Estimates for ideal, clean interfaces

| compound | functional | remark | interface separation energy [J/m^2] |
|---|---|---|---|
| Pm-3m TaIr3(100) on P-3m1 Er2O2Se(01-11) | ML-predicted r²SCAN+rVV10 | this method failed a lab check: work of separation | 2.08 |
| Ho (10-10)/TiGa3 (101) | ML-predicted r²SCAN+rVV10 | - | 3.14 |
| TaSe3 (001)/Tb2O2Te (103) | ML-predicted r²SCAN+rVV10 | this method failed a lab check: work of separation | 0.64 |
| MgGeP2 (110)/NdS2 (100) | ML-predicted r²SCAN+rVV10 | - | 0.76 |